Estimated by a model fitted to DFT

Calculations on the complex formed by a vanadium interstitial and Sc at the Ce position in cubic CeO$_2$ with ML-estimated HSE (remark: shallow levels aren't counted) yield a donor level (+/0) above E$_v$ of 2.79 eV. With ML-predicted HSE06, we obtain for a La atom occupying a Si site next to Pd substituting for Si in silicon (remark: shallow levels aren't counted) a transition level above valence band (+1/0) of 0.62 eV. With surrogate HSE06, we obtain for a complex of Be at an interstitial site and an interstitial H atom at nearest-neighbour separation in rhombohedral perovskite LaAlO3 (remark: shallow levels aren't counted) a (+1/-1) level measured from the valence band maximum of 5.08 eV. Calculations on Li on C's site next to vanadium (V, which isn't a vacancy) on C's site in C in Fd-3m with ML-predicted HSE06 (remark: shallow levels aren't counted) yield a charge-state transition level (−/2−) referenced to the VBM of 3.76 eV.